cubic Cs5Sn6Pb2Au3I6Cl18 in Pa-3, #205 | ML-r²SCAN | shear modulus: 6 GPa